an ML model of the study of adsorption in HSE06+D4 (starting from r2SCAN's structures) predicts that the (21-30) surface of GaSiSe (P63mc) has an adsorption energy E_ads of CO calculated using HSE06 with the D4 dispersion correction of -0.79 eV. ML-r2SCAN with HSE06's shift predicts that amorphous In17Sb40Se43 (remark: a learned potential made the glass; this method failed a lab check) has an estimated band gap energy by the Tauc method of 0.52 eV. ML-r2SCAN+rVV10 predicts that amorphous B46Zn40In10Si4 oxide (remark: a learned potential made the glass) has an energy of formation ΔEf of -2.16 eV/atom. ML-DFT-r2SCAN predicts that Sc₂O₂Se (P6₃/mmc, No. 194) (remark: without LO-TO splitting) has an ω_max(Γ) of 577 cm⁻¹. ML-r2SCAN+rVV10 gives glassy Te₆₂Ge₂₈Si₁₀ (remark: a learned potential made the glass) a Young's modulus E of 21.7 GPa. ML-DFT-r2SCAN predicts that SrZnGa₂S₅ (Cm, No. 8) has an electron effective mass m* of 0.33 mₑ. ML-DFT-r2SCAN gives Ni in Ti at 800 K a free energy of solute segregation to grain boundaries of -0.63 eV. ML-r2SCAN, quasi-harmonic to first order gives Mg5Ta4Nb15N12 (I4/m) an αV/3 at room temperature (r2SCAN) of 6.0 ppm/K. ML-r2SCAN+rVV10 predicts that TiN(110)/1L WSSe (S side down) has an unrelaxed separation energy per unit area of 1.18 J/m2. ML-HSE06 + spin-orbit coupling predicts that MgSTe (50% Te)/In₀.₂₅Al₀.₇₅As₀.₃₁₂₅Sb₀.₆₈₇₅, (001) orientation, at the in-plane lattice constant of InAs₀.₈₁₂₅Sb₀.₁₈₇₅ (remark: this method failed a lab check) has a VBM of the first layer relative to the second layer of -1.33 eV. ML-r2SCAN+rVV10 with HSE06 band edges predicts that Fm-3m TiN(100) on P63mc ZnS(10-10) [4H polytype] (remark: this method failed a lab check) has a Schottky barrier Φn of 0.95 eV. ML-DFT-r2SCAN gives Sn4As3 on InAlAs2(110) an interfacial energy of 0.55 J/m2. ML-r2SCAN+U+rVV10 gives the Fe₂P₅O₁₆(1 3 0) surface (Cmcm, No. 63) an electron work function of 7.14 eV. ML-DFT-r2SCAN predicts that amorphous Ni46Ta35Si19 (remark: a learned potential made the glass) has a mass density ρm of 11.86 g/cm3. ML-r2SCAN+rVV10 with HSE06 band edges gives a film of TbHg(100) on MgGeAs₂(110) (remark: this method failed a lab check; 4f levels left out) a Schottky barrier Φn of 0.52 eV. ML-r2SCAN+rVV10 gives ThS₂(100) covered by ZnO(0001)A (remark: this method failed a lab check) a work of separation W_sep of 1.93 J/m2. ML-r2SCAN+rVV10 with HSE06 band edges predicts that a film of Al(111) on ZnGa₂O₄(110) (remark: this method failed a lab check) has a Schottky barrier Φn of 0.43 eV. ML-r2SCAN+rVV10 predicts that AgCuSb₂S₄ (P2₁/m, No. 11) (at T = 300 K) has an isotopically pure lattice thermal conductivity of 0.98 W/m-K. ML-DFT-r2SCAN gives the CsNa₂YNb₂O₈(0001) surface (P3̄m1, No. 164) an IP of 6.31 eV. an ML model of a dielectric-dependent hybrid + spin-orbit coupling predicts that Ba₀.₅Sr₀.₅Hf₀.₅Sn₀.₅O₃/La₀.₅Bi₀.₅In₀.₅Lu₀.₅O₃, (001) orientation, at the in-plane lattice constant of KNbO₃ (remark: this method failed a lab check) has a VBM of the first layer relative to the second layer of -1.50 eV. ML-DFT-r2SCAN gives BaZr(AsO₄)₂ (P3̄m1, No. 164) an estimated band gap of 4.28 eV. ML-r2SCAN with HSE06 band edges predicts that MoRh3 on H-terminated diamond(110) (remark: this method failed a lab check) has a Schottky barrier Φn of 4.81 eV. ML-r2SCAN, quasi-harmonic to first order predicts that Os4Al3 (I4/mmm) has an αV/3 at room temperature (r2SCAN) of 6.3 ppm/K. ML-r2SCAN+rVV10 gives LaBiSe₃ (P2₁/c, No. 14) a hole effective mass of 0.82 mₑ.